{"formula": "tetragonal Pd5AgAu3Zn", "sg": "P4/nmm", "xc": "ML-r²SCAN", "modulus of rigidity [GPa]": 39.4}